Estimated by a model fitted to DFT

Formula  Theory  Remark  Work of separation [J/m²]
P63/mmc Nb4AlC3(0001) on Ima2 Ca2Ga2O5(110)  ML-r2SCAN+rVV10  this method failed a lab check: work of separation  1.8
Rh(100) (Fm-3m)/NbRu(110) (P4/mmm) stack  ML-r2SCAN+rVV10  -  6.2
Ni3B(001) (Pnma)/Cu3PSe4(110) (Pmn21) stack  ML-r2SCAN+rVV10  this method failed a lab check: work of separation  2.2
Na2O(110) (antifluorite structure) with a NiAl(110) overlayer  ML-r2SCAN+rVV10  this method failed a lab check: a work of adhesion's change between two substrates  1.4
PdSi(011) (Pnma)/Ir(111) (Fm-3m) stack  ML-r2SCAN+rVV10  -  3.8
BaMg2P2(0001) (P-3m1)/TlInS2(0001) (P63/mmc) stack  ML-r2SCAN+rVV10  -  0.3
InTe(110) (Fm-3m)/AlB2(10-12) (P6/mmm) stack  ML-r2SCAN+rVV10  -  1.1
NbSi2(11−21) (C40 structure) with a Rh(001) overlayer  ML-r2SCAN+rVV10  this method has passed no lab check, and failed one on pairs that react  5.1